Machine-learning estimates, not calculations

With ML-estimated r2SCAN+rVV10, we obtain for cubic Ag(111) grown on cubic LiCl(100) (remark: this method failed a lab check: work of separation) a work of separation of 0.38 J m-2.